| compound | space group | method | normal-incidence reflectivity from ε∞ |
|---|---|---|---|
| CsMn(BCl4)Cl2 | P1, no. 1 | ML-hybrid DFT (HSE06) | 0.054 |
| SiMoF6 | R-3, no. 148 | ML-r2SCAN+U and HSE06 | 0.039 |
| Pd(NO3)2 | P2_1/c, no. 14 | ML-r2SCAN and r2SCAN+rVV10 | 0.10 |
| BiRbTe2 | I-42m, no. 121 | ML-r2SCAN and r2SCAN+rVV10 | 0.27 |
| Sr2CSiN4 | I-4, no. 82 | ML-DFT (r2SCAN) | 0.12 |
| MgHfN2 | R-3m | ML-hybrid DFT (HSE06) | 0.19 |
| ZnAgAlF6 | P-1, no. 2 | ML-hybrid DFT (HSE06) | 0.036 |
| FeV2S6 | C2/c, no. 15 | ML-hybrid DFT (HSE06) | 0.27 |
| AsNiB3O7 | Aem2, no. 39 | ML-r2SCAN+U and HSE06 | 0.08 |
| KAsSe2 | Cc, no. 9 | ML-hybrid DFT (HSE06) | 0.14 |
| KLiS | P4/nmm, no. 129 | ML-r2SCAN and r2SCAN+rVV10 | 0.09 |
| RbCa(ClO2)3 | R3, no. 146 | ML-hybrid DFT (HSE06) | 0.047 |
| CsZn8Ga8Cu7Se24 | P-3m1, no. 164 | ML-r2SCAN and r2SCAN+rVV10 | 0.22 |
| Li2AlLuO4 | I-4, no. 82 | ML-DFT (r2SCAN) | 0.08 |
| CaLuScZrS6 | C2, no. 5 | ML-hybrid DFT (HSE06) | 0.17 |
| Ca6TeWO12 | P-1 | ML-hybrid DFT (HSE06) | 0.09 |
| Mn6SiNi3O4F23 | P1, no. 1 | ML-hybrid DFT (HSE06) | 0.067 |
| Dy2AsPSe8 | C2/m, no. 12 | ML-r2SCAN and r2SCAN+rVV10 | 0.24 |
| Ra2MgSn6O6N6 | R-3, no. 148 | ML-hybrid DFT (HSE06) | 0.13 |
| Li16Tl3B2SbO18 | C2 | ML-hybrid DFT (HSE06) | 0.08 |
| CsNi2CoO6 | P-31m, no. 162 | ML-hybrid DFT (HSE06) | 0.16 |
| H8C8BrClO | C2 | ML-DFT (r2SCAN) | 0.067 |
| Hg3TaAs3O | Pnma, no. 62 | ML-r2SCAN and r2SCAN+rVV10 | 0.30 |
| InTiO4 | P2_1/c, no. 14 | ML-r2SCAN+U and HSE06 | 0.14 |
| BaMnPtO6 | P312, no. 149 | ML-hybrid DFT (HSE06) | 0.22 |
| BiYF6 | Pm | ML-DFT (r2SCAN) | 0.063 |
| K3YSe3 | C2/m, no. 12 | ML-hybrid DFT (HSE06) | 0.09 |
| Ta2AlGaO8 | Pmna, no. 53 | ML-hybrid DFT (HSE06) | 0.12 |
| Y2Co(SeO4)2(TeO3)2 | P-1, no. 2 | ML-hybrid DFT (HSE06) | 0.08 |
| LaSeF | P4/nmm, no. 129 | ML-hybrid DFT (HSE06) | 0.17 |
| Ba2HfSnO6 | P4/mmm, no. 123 | ML-hybrid DFT (HSE06) | 0.11 |
| ZnGe2P2 | P-4, no. 81 | ML-r2SCAN and r2SCAN+rVV10 | 0.32 |